Estimates for ideal, clean interfaces

We ran ML-r2SCAN+rVV10 on LaSn3(111) [Pm-3m]/Pd3P2S8(0001) [P-3m1] (remark: this method failed a lab check: work of separation) and found that its interfacial work of separation is 0.4 J m⁻².